Estimates for ideal, clean interfaces

Formula	Theory	Work of separation (WoS) [J m-2]
niobium nitride (10-10) (P-6m2)/tungsten mononitride (0001) (P-6m2)	ML-r2SCAN+rVV10	4.01
rhodium(III) oxide (010) (Pbcn)/lithium chloride (100) (Fm-3m)	ML-r2SCAN+rVV10	0.78